O4PtY2 in Cmce; ML-r2SCAN meta-GGA; ionic contribution to the dielectric constant 9.6
CoNi3O7 in R-3; ML-r²SCAN+U; ionic contribution to the dielectric constant 2.93
Bi2Cs3LuS6 in Pnma; ML-r²SCAN and r²SCAN+rVV10; ionic contribution to the dielectric constant 15.1
Br2Cs2MnO6Ta2 in Cmm2; ML-r²SCAN+U and HSE06; ionic contribution to the dielectric constant 10.6
lanthanum borate in Pnma; ML-r2SCAN meta-GGA; ionic contribution to the dielectric constant 10.6
AlCO3 in R-3c; ML-r2SCAN meta-GGA; ionic contribution to the dielectric constant 3.93
Au6O2Se4Sr3 in I41/amd; ML-r²SCAN and r²SCAN+rVV10; ionic contribution to the dielectric constant 7.5
Cu2MgSe4Si in I-4; ML-r²SCAN+rVV10 and PBEsol+U; ionic contribution to the dielectric constant 1.82
MnRb6Se4 in P63mc; ML-r²SCAN+rVV10 and HSE06; ionic contribution to the dielectric constant 3.03
NaNi3O8 in C2/m; ML-r²SCAN+U and HSE06; ionic contribution to the dielectric constant 3.03
As4BiSb3Se12 in C2/m; ML-r²SCAN and r²SCAN+rVV10; ionic contribution to the dielectric constant 81
CaCr2Se4 in Pmmn; ML-r²SCAN and HSE06; ionic contribution to the dielectric constant 4.27
CaCl4Fr2 in P4/mmm; ML-r²SCAN and r²SCAN+rVV10; ionic contribution to the dielectric constant 4.19
CaO7P2Pt in Imma; ML-r2SCAN meta-GGA; ionic contribution to the dielectric constant 4.9
Fe2O4Sc in Pm; ML-r²SCAN+U and HSE06; ionic contribution to the dielectric constant 20.4
Sc2Ag2SeSO2 in I-4; ML-r2SCAN meta-GGA; ionic contribution to the dielectric constant 13.0
As2Co2O8Sr in P1; ML-r²SCAN+U and HSE06; ionic contribution to the dielectric constant 8.8
As2GaLi3Mo2O14 in P-1; ML-r2SCAN meta-GGA; ionic contribution to the dielectric constant 12.4
Li2SrSiS4 in I-42m; ML-r2SCAN meta-GGA; ionic contribution to the dielectric constant 4.53
AsGeN3 in P21/c; ML-r²SCAN and r²SCAN+rVV10; ionic contribution to the dielectric constant 3.93
Cl5H5La2MgRa in I41md; ML-r2SCAN meta-GGA; ionic contribution to the dielectric constant 7.5
Al2SSe2 in Imm2; ML-r²SCAN and r²SCAN+rVV10; ionic contribution to the dielectric constant 2.63
LaNd2O9Y3 in P-3c1; ML-r2SCAN meta-GGA; ionic contribution to the dielectric constant 15.1
thorium titanate in C2/c; ML-r2SCAN meta-GGA; ionic contribution to the dielectric constant 28.1
O6SnTa2 in R3m; ML-r2SCAN meta-GGA; ionic contribution to the dielectric constant 62
As2Hf2O16SnSrTa2 in P21/c; ML-r2SCAN meta-GGA; ionic contribution to the dielectric constant 17.8
Ni2O6SbV in P21/c; ML-r²SCAN+U and HSE06; ionic contribution to the dielectric constant 10.3
Ag2CdS4Si in I-42m; ML-r2SCAN meta-GGA; ionic contribution to the dielectric constant 3.15
Ca2Er2ZnTi3O12 in P1; ML-r2SCAN meta-GGA; ionic contribution to the dielectric constant 61
Mg2Zr4O9F2 in C2/m; ML-r2SCAN meta-GGA; ionic contribution to the dielectric constant 13.1
HO8V3 in P21/m; ML-r²SCAN+U and HSE06; ionic contribution to the dielectric constant 11.9
CaLaO5Ta in C2/c; ML-r2SCAN meta-GGA; ionic contribution to the dielectric constant 25.0